# Neural-network predictions for known or invented materials

At the ML-r²SCAN+rVV10 with HSE06 band edges level, Fm-3m GeTe(100) on P21/m TiS3(10-1), fit 2 shows a valence band lineup (GeTe measured from TiS3) of 0.9 eV.
According to ML-r²SCAN+rVV10 with HSE06 band edges, AlP(110)/Si2N2O(010), lattice match 2 has a valence band lineup (AlP measured from Si2N2O) of 1.2 eV.
At the ML-r²SCAN+rVV10 with HSE06 band edges level, Ca3Ti2O7(110)/CdTe(111)B shows a valence band lineup (Ca3Ti2O7 measured from CdTe) of -2.2 eV.
According to ML-r²SCAN+rVV10 with HSE06 band edges, P42/mnm MgF2(110) on Pm-3m CsPbBr3(110) has a valence band lineup (MgF2 measured from CsPbBr3) of -5.6 eV.